## ZnP<sub>2</sub>S<sub>6</sub> (space group C2/c, no. 15), F<sub>S</sub>
ML-HSE06 results
remark: further charges may be stable
(1+/0) defect level above the top of the valence band: 1.41 eV

## CuInS2 (space group I-42d), Fe on Cu's site
ML-HSE06 results
remark: further charges may be stable
(1+/0) defect level above the top of the valence band: 1.11 eV

## NaP (sodium monophosphide) (space group P2<sub>1</sub>2<sub>1</sub>2<sub>1</sub>, no. 19), Se<sub>P</sub>
ML-r²SCAN with HSE06 band edges results
remark: further charges may be stable
(1+/0) defect level above the top of the valence band: 0.72 eV

## spinel Y<sub>2</sub>MgSe<sub>4</sub>, Fe<sub>Mg</sub>
ML-r²SCAN+rVV10 with HSE06 band edges results
remark: further charges may be stable
(1+/0) defect level above the top of the valence band: 0.75 eV

## Zr<sub>3</sub>Sn<sub>2</sub>Se<sub>8</sub> (space group C2/m, no. 12), Nb<sub>Zr</sub>
ML-HSE06 results
remark: further charges may be stable
(1+/0) defect level above the top of the valence band: 0.50 eV

## Ba<sub>2</sub>Hf<sub>7</sub>O<sub>16</sub> (space group R-3, no. 148), F<sub>O</sub>
ML-r²SCAN with HSE06 band edges results
remark: further charges may be stable
(1+/0) defect level above the top of the valence band: 5.19 eV

## HgMgTe2 (space group Pmn21), Te on Hg's site
ML-DD-RSH-CAM results
remark: further charges may be stable
(1+/0) defect level above the top of the valence band: 0.50 eV

## SrGaTaO5 (space group C2/c), Li on Sr's site
ML-r²SCAN with HSE06 band edges results
remark: further charges may be stable
(1+/0) defect level above the top of the valence band: 0.69 eV

## AgVO<sub>3</sub> (silver metavanadate) (space group Cm, no. 8), F<sub>O</sub>
ML-r²SCAN with HSE06 band edges results
remark: further charges may be stable
(1+/0) defect level above the top of the valence band: 1.46 eV

## WSiP<sub>3</sub> (space group R-3m, no. 166), Vac<sub>W</sub>
ML-r²SCAN with HSE06 band edges results
remark: further charges may be stable
(1+/0) defect level above the top of the valence band: 0.29 eV

## RbSrCdBiAs<sub>2</sub> (space group Pnma, no. 62), Vac<sub>Bi</sub>
ML-DD-RSH-CAM results
remark: further charges may be stable
(1+/0) defect level above the top of the valence band: 0.46 eV

## C<sub>8</sub>H<sub>4</sub>F<sub>3</sub>Br (space group P2<sub>1</sub>/c, no. 14), Vac<sub>F</sub>
ML-r²SCAN+rVV10 with HSE06 band edges results
remark: further charges may be stable
(1+/0) defect level above the top of the valence band: 0.93 eV

## Mg5Ge3O11 (space group P-1), interstitial O
ML-HSE06 results
remark: further charges may be stable
(1+/0) defect level above the top of the valence band: 0.97 eV

## BaCa(TiO<sub>3</sub>)<sub>2</sub> (space group P321, no. 150), Vac<sub>O</sub>
ML-r²SCAN with HSE06 band edges results
remark: further charges may be stable
(1+/0) defect level above the top of the valence band: 3.80 eV

## Sr<sub>4</sub>Nb<sub>2</sub>O<sub>9</sub> (space group P6<sub>3</sub>/m, no. 176), Cr<sub>Nb</sub>
ML-r²SCAN with HSE06 band edges results
remark: further charges may be stable
(1+/0) defect level above the top of the valence band: 1.79 eV

## PbUO<sub>4</sub> (lead uranate) (space group Pbcm, no. 57), H<sub>i</sub>
ML-r²SCAN with HSE06 band edges results
remark: further charges may be stable
(1+/0) defect level above the top of the valence band: 1.77 eV

## MgHg<sub>2</sub>CdTe<sub>4</sub> (space group I-42m, no. 121), In<sub>Cd</sub>
ML-HSE06 results
remark: further charges may be stable
(1+/0) defect level above the top of the valence band: 1.14 eV

## KLaGeS<sub>4</sub> (space group P2<sub>1</sub>, no. 4), S<sub>K</sub>
ML-r²SCAN+rVV10 with HSE06 band edges results
remark: further charges may be stable
(1+/0) defect level above the top of the valence band: 1.13 eV

## GeBPO<sub>5</sub> (space group P-1, no. 2), Vac<sub>P</sub>
ML-r²SCAN with HSE06 band edges results
remark: further charges may be stable
(1+/0) defect level above the top of the valence band: 1.23 eV

## WMoS<sub>4</sub> (space group Cmm2, no. 35), Mo<sub>i</sub>
ML-r²SCAN+rVV10 with HSE06 band edges results
remark: further charges may be stable
(1+/0) defect level above the top of the valence band: 1.03 eV

## C<sub>14</sub>H<sub>19</sub>N<sub>3</sub> (space group P2<sub>1</sub>, no. 4), N<sub>i</sub>
ML-r²SCAN with HSE06 band edges results
remark: further charges may be stable
(1+/0) defect level above the top of the valence band: 0.74 eV

## Na<sub>5</sub>TaO<sub>5</sub> (space group C2/m, no. 12), W<sub>Ta</sub>
ML-r²SCAN with HSE06 band edges results
remark: further charges may be stable
(1+/0) defect level above the top of the valence band: 3.37 eV

## CsHoCdTe<sub>3</sub> (space group Cmcm, no. 63), La<sub>Cd</sub>
ML-HSE06 results
remark: further charges may be stable; 4f levels left out
(1+/0) defect level above the top of the valence band: 1.79 eV

## LaMg<sub>3</sub>Bi<sub>3</sub> (space group R-3, no. 148), Pm<sub>La</sub>
ML-HSE06 results
remark: further charges may be stable; 4f levels left out
(1+/0) defect level above the top of the valence band: 0.01 eV